Formula & Space group & Method & Remark & Result \\
\hline
Fe1 Ga6 Tb2 (211) surface & No. 225 & ML-r²SCAN & - & work function 4.04 eV \\
amorphous 66Y$_2$O$_3$-34Ta$_2$O$_5$ (mol%) & - & ML-r2SCAN+rVV10 & a learned potential made the glass & formation energy -3.60 eV/atom \\
As2 Co1 Pd3 & No. 12 & ML-r²SCAN & - & bulk modulus 153 GPa \\
amorphous Si$_{23}$Ge$_4$Te$_{47}$Se$_{26}$ & - & an ML model of a learned potential & - & density 4.14 g/cm³ \\